Estimated by a model fitted to DFT

According to surrogate HSE06, Al diffusing interstitially in cuprite Cu2O (Pn-3m, No. 224) (charge state +1) has a migration barrier of 0.85 eV. At the ML-r²SCAN level, He diffusing interstitially in CdTe (cadmium telluride) (charge state 0) shows a migration barrier of 0.51 eV. According to estimated r²SCAN, Co migration by the interstitial mechanism in BN (F-43m) (zinc-blende, charge 0) has a migration barrier of 0.95 eV. At the estimated r²SCAN level, N migration by the interstitial mechanism in ZrO2 (P42/nmc) (tetragonal, charge -1) shows a migration barrier of 1.11 eV. According to estimated HSE06, Pt diffusing interstitially in zinc-blende BAs (F-43m, No. 216) (charge state 0) has a migration barrier of 1.3 eV. At the ML-predicted r²SCAN level, Mo diffusing interstitially in fluorite-type CaF2 (Fm-3m, No. 225) (charge state +2) shows a migration barrier of 2 eV. At the estimated r²SCAN level, Ta migration by the vacancy mechanism in GaSb (F-43m) (zinc-blende, on Ga's site, paired with a vacancy of Ga, charge -2) shows a migration barrier of 1.83 eV. At the ML-estimated r²SCAN level, Pd migration by the interstitial mechanism in LaAlO3 (R-3c) (rhombohedral, charge +2) shows a migration barrier of 2.3 eV. According to ML-predicted r²SCAN, S diffusing interstitially in ZnTe (zinc telluride) (charge state +1) has a migration barrier of 0.61 eV. According to estimated r²SCAN, Sn diffusing interstitially in ZnSe (zinc selenide) (charge state +2) has a migration barrier of 0.96 eV. At the ML-predicted r²SCAN level, Pd diffusing interstitially in bulk 2H-WS2 (P6_3/mmc, No. 194) (charge state 0) shows a migration barrier of 0.82 eV. According to estimated r²SCAN, V_Si-mediated Re_Si diffusion in 4H-SiC (P6_3mc, No. 186) (charge state +1) has a migration barrier of 5.34 eV.